Throughout this document, values are a machine-learned model's estimates of what the named functional would produce, not calculations or measurements. Some random noise has been added.

Within the surrogate r2SCAN+rVV10 approximation, the relaxed work of adhesion for an interface holding 9.2 atoms of N per square nanometre between Al(001) and HfSi2(111) (C49 type) (remark: this method has passed no lab check, and failed one on pairs that react) takes the value 1.4 J m⁻².
The value we adopt for the surrogate r2SCAN+rVV10 relaxed work of separation (impurity left on the energetically preferred surface) of the Ti(0001)-on-HfC(001) (rock salt type) interface carrying S impurities at 9.3e14 cm⁻² (remark: this method has passed no lab check, and failed one on pairs that react) is 1.1 J m⁻².
With surrogate r2SCAN+rVV10, the work of separation (relaxed, with the impurity staying on whichever surface gives the lower energy) for BaO(001) (rock salt type) covered first with 11.7 atoms/nm² of C and then with Pd(111) (remark: this method failed a lab check: a work of adhesion's change between two substrates) is 1.89 J m⁻².
Applied to an overlayer of Bi(0001) on CoSi2(111) (fluorite type) with Zr at an areal density of 7.4 nm^-2 at the buried interface (remark: this method has passed no lab check, and failed one on pairs that react), surrogate r2SCAN+rVV10 gives the relaxed interfacial work of separation as 2.5 J m⁻².
Note on an interface holding C at 5.0 atoms per nm² between Mg(0001) and B-terminated VB2(0001) (aluminium diboride type) (remark: not checked against measurements): relaxed separation work (lower of the values for leaving the impurity on the film or on the substrate) with surrogate r2SCAN meta-GGA is about 2.11 J m⁻².
What does surrogate r2SCAN+rVV10 give for the relaxed film-substrate work of separation of Rh(111)/WO3(010) (monoclinic tungsten trioxide type) with 9.9 F atoms per square nanometre between film and substrate (remark: this method failed a lab check: a work of adhesion's change between two substrates)? 0.62 J m⁻².
Checked the surrogate r2SCAN+rVV10 relaxed work of adhesion for Os(0001) in contact with Ga2O3(100) (β-gallia structure) across an interface containing Si at 13.3 atoms per nm² (remark: this method failed a lab check: a work of adhesion's change between two substrates) and got 0.3 J m⁻².
Within the surrogate r2SCAN meta-GGA approximation, the relaxed work of separation for NiAl(110) in contact with CoSi(001) (FeSi type) across an interface containing Cl impurities at 8.7e14 cm⁻² (remark: not checked against measurements) takes the value 0.39 J m⁻².
The relaxed separation work obtained with surrogate r2SCAN meta-GGA for Ir(111) bonded to Ta2O5(110) (B-type pentoxide type) with Cl impurities at 8.2e14 cm⁻² in between (remark: not checked against measurements) is about 0.3 J m⁻².
For reference, the surrogate r2SCAN meta-GGA relaxed interfacial work of separation for RuAl(110) in contact with YAlO3(100) (orthorhombic perovskite type) across an interface containing B at 2.6 atoms per nm² (remark: not checked against measurements) is 1.5 J m⁻².
The surrogate r2SCAN meta-GGA number for the work of separation (relaxed, with the impurity staying on whichever surface gives the lower energy) of MgF2(110) (rutile type) coated with Pb(111), with 11.4 O atoms per square nanometre at the boundary (remark: not checked against measurements) is 0.37 J m⁻².
For an overlayer of Rh(111) on ZrO2(-111) (baddeleyite structure) with Ti at an areal density of 14.3 nm^-2 at the buried interface (remark: this method failed a lab check: a work of adhesion's change between two substrates), we find the surrogate r2SCAN+rVV10 relaxed work of separation to be 2.8 J m⁻².
Surrogate r2SCAN meta-GGA puts the work of adhesion (energy per area to part the interface into relaxed surfaces, leaving the impurity where the energy is lower) for Ir(111) deposited over 7.5e14 Cr atoms per square centimetre on ZrO2(001) (baddeleyite structure) (remark: not checked against measurements) at 2.2 J m⁻².
This section concerns an overlayer of La(111) on TiN(001) (rock salt type) with B impurities at 9.0e14 cm⁻² at the buried interface (remark: not checked against measurements), whose interfacial work of separation in surrogate r2SCAN meta-GGA is 1.52 J m⁻².
Modelling the Pb(111)/La2SiO5(100) (X1 oxyorthosilicate type) interface with 1/3 ML of O (remark: not checked against measurements) with surrogate r2SCAN meta-GGA, one finds that the work of separation (relaxed separated slabs minus the joined interface, per unit area, with the impurity on its preferred side) is 0.6 J m⁻².
The value we adopt for the surrogate r2SCAN meta-GGA work of separation after relaxation of the interface between In(101) and ZrO2(111) (baddeleyite structure) containing H at an areal density of 13.5 nm^-2 (remark: not checked against measurements) is about 0.1 J m⁻².
